# Learned estimates of DFT results for known or invented materials (not simulated directly)

HfZrIn3Pd9 (space group R32) by ML-r2SCAN (remark: probably metallic, and in good metals electrons carry most of the heat) -> minimum lattice thermal conductivity 0.697 W/(m K)
InPt2AuO6 (space group Cmmm) by ML-r2SCAN -> minimum lattice thermal conductivity 0.99 W/(m K)
PtZnGa₂ (space group #63) by ML-r2SCAN (remark: probably metallic, and in good metals electrons carry most of the heat) -> minimum lattice thermal conductivity 0.660 W/(m K)
Y4GeC2S (space group P-6m2) by ML-r2SCAN (remark: probably metallic, and in good metals electrons carry most of the heat) -> minimum lattice thermal conductivity 1.02 W/(m K)
Zr6PtIn (space group Pm-3) by ML-r2SCAN (remark: probably metallic, and in good metals electrons carry most of the heat) -> minimum lattice thermal conductivity 0.668 W/(m K)
CaYPt₂P₂ (space group #164) by ML-r2SCAN (remark: probably metallic, and in good metals electrons carry most of the heat) -> minimum lattice thermal conductivity 0.727 W/(m K)
GaSnTaO₆ (space group #163) by ML-r2SCAN -> minimum lattice thermal conductivity 1.60 W/(m K)
Mg₅Ru₆In (space group #148) by ML-r2SCAN (remark: probably metallic, and in good metals electrons carry most of the heat) -> minimum lattice thermal conductivity 0.99 W/(m K)
CsCN₂H (space group #57) by ML-r2SCAN -> minimum lattice thermal conductivity 0.475 W/(m K)
GaTi₃Sb₂(PO₄)₆ (space group #1) by ML-r2SCAN+U -> minimum lattice thermal conductivity 1.23 W/(m K)
Sc4Sb3 (space group P6/mmm) by ML-r2SCAN (remark: probably metallic, and in good metals electrons carry most of the heat) -> minimum lattice thermal conductivity 0.728 W/(m K)
Ca₂Rh₄NiS₃ (space group #115) by ML-r2SCAN (remark: probably metallic, and in good metals electrons carry most of the heat) -> minimum lattice thermal conductivity 0.94 W/(m K)
LaNaSe₂ (space group #8) by ML-r2SCAN+rVV10 -> minimum lattice thermal conductivity 0.489 W/(m K)
YRuIrGe₂ (space group #119) by ML-r2SCAN (remark: probably metallic, and in good metals electrons carry most of the heat) -> minimum lattice thermal conductivity 0.89 W/(m K)
Sc₃CuZn₃ (space group #12) by ML-r2SCAN (remark: probably metallic, and in good metals electrons carry most of the heat) -> minimum lattice thermal conductivity 0.807 W/(m K)
GaZrO4 (space group I4/mcm) by ML-r2SCAN (remark: probably metallic, and in good metals electrons carry most of the heat) -> minimum lattice thermal conductivity 1.60 W/(m K)
Ca₉Er₂Zr₉Pd₁₄ (space group #99) by ML-r2SCAN (remark: probably metallic, and in good metals electrons carry most of the heat) -> minimum lattice thermal conductivity 0.583 W/(m K)
Cu₅Zn (space group #65) by ML-r2SCAN (remark: probably metallic, and in good metals electrons carry most of the heat) -> minimum lattice thermal conductivity 1.05 W/(m K)
SrB₂As₂ (space group #10) by ML-r2SCAN -> minimum lattice thermal conductivity 0.85 W/(m K)
Ca₃LaAl₉Cu₃Sn (space group #156) by ML-r2SCAN (remark: probably metallic, and in good metals electrons carry most of the heat) -> minimum lattice thermal conductivity 0.96 W/(m K)
Sc₁₀Sr₃S₃ (space group #189) by ML-r2SCAN (remark: probably metallic, and in good metals electrons carry most of the heat) -> minimum lattice thermal conductivity 0.709 W/(m K)
Y4IrBa3 (space group Pmm2) by ML-r2SCAN (remark: probably metallic, and in good metals electrons carry most of the heat) -> minimum lattice thermal conductivity 0.274 W/(m K)
Zr₂FeCu₁₅Si₃ (space group #227) by ML-r2SCAN (remark: probably metallic, and in good metals electrons carry most of the heat) -> minimum lattice thermal conductivity 1.13 W/(m K)
Hf2Se3 (space group Fddd) by ML-r2SCAN (remark: probably metallic, and in good metals electrons carry most of the heat) -> minimum lattice thermal conductivity 0.569 W/(m K)
VMo₃Mn₈ (space group #156) by ML-r2SCAN (remark: probably metallic, and in good metals electrons carry most of the heat) -> minimum lattice thermal conductivity 1.25 W/(m K)
AlSi₆₄ (space group #215) by ML-r2SCAN (remark: probably metallic, and in good metals electrons carry most of the heat) -> minimum lattice thermal conductivity 1.41 W/(m K)
Ga₄Ni₆Ag₃Rh₂₅ (space group #217) by ML-r2SCAN (remark: probably metallic, and in good metals electrons carry most of the heat) -> minimum lattice thermal conductivity 1.06 W/(m K)
TiTa₂O₇ (space group #2) by ML-r2SCAN -> minimum lattice thermal conductivity 1.34 W/(m K)
Sc₆GeAs₂F₃ (space group #12) by ML-r2SCAN+rVV10 (remark: probably metallic, and in good metals electrons carry most of the heat) -> minimum lattice thermal conductivity 1.02 W/(m K)
Pt₂GaGe (space group #11) by ML-r2SCAN (remark: probably metallic, and in good metals electrons carry most of the heat) -> minimum lattice thermal conductivity 0.724 W/(m K)
PuIn8H2Pd3Pt2 (space group Imm2) by ML-r2SCAN (remark: probably metallic, and in good metals electrons carry most of the heat) -> minimum lattice thermal conductivity 0.595 W/(m K)
SnTe2H2O7 (space group P21/c) by ML-r2SCAN+rVV10 -> minimum lattice thermal conductivity 0.810 W/(m K)